| formula | symmetry | method | result |
|---|---|---|---|
| FeTiTa2 | No. 225 | ML-r2SCAN | volume per atom 15.8 Å³ per atom |
| Ba2SiTe2S2 | No. 2 | ML-r2SCAN+rVV10 and r2SCAN | Froehlich coupling parameter of the electron polaron 2.14 |